Estimates, from a fitted model

For each compound: ML-estimated enthalpy of formation [eV/atom]; ML-estimated volume per atom [Å³]; ML-estimated thermal conductivity λ [W/(m K)]; ML-estimated bulk modulus [GPa]
cubic SnBa₂ (space group Fm-3m, no. 225) | -0.68, 43.9, 0.73, 21.7
AlNa₅Se₄ | -1.28, 25.1, 1.2, 27.2
OsNCl | -0.12, 15.62, 13, 74
HfAl2.33Zn0.67 | -0.43, 16.89, 36, 111
Ga5Sn3 | -0.04, 22.8, 27, 55
MgH₈SeO₈ | -1.26, 9.48, 1.3, 29.6
La₂O₂.₉₇S₀.₀₃ | -3.75, 17.04, 3.1, 112
SnHg7P4I6 | -0.23, 30.1, 0.49, 25.8
AlSbTeCl4 | -1.20, 31.0, 0.62, 13.1
BiS | -0.30, 26.7, 0.9, 40.1
Li₃Ba₃BN₄ | -0.85, 16.85, 2.0, 53
Ag₆ZnSO₇ | -0.79, 14.04, 1.0, 86
hexagonal W₀.₆₈Mo₀.₃₂B₂ (space group P6₃/mmc, no. 194) | -0.36, 8.80, 43, 321
VCd3 | 0.11, 19.00, 32, 77
NS₂ | 0.40, 20.9, 4.6, 9.5
tetragonal SnCdMn₂S₄ (space group I-4, no. 82) | -0.76, 22.7, 1.3, 51
SrAlSiO4F | -3.55, 11.49, 3.5, 121
IF₃ | -1.33, 17.30, 1.1, 13.5
NaPCO | -0.83, 17.92, 3.3, 20.0
tetragonal AlTi₂ (space group I4/mcm, no. 140) | -0.30, 16.76, 13, 110
Ag(CsTe)2 | -0.88, 41.7, 0.44, 16.0
Sr₃PCl₃ | -2.33, 30.4, 2.1, 35.1
Zn₃Xe₂F₁₀ | -1.84, 16.02, 1.7, 36.9
Sr₃Sb₂ | -1.14, 36.7, 1.3, 34.6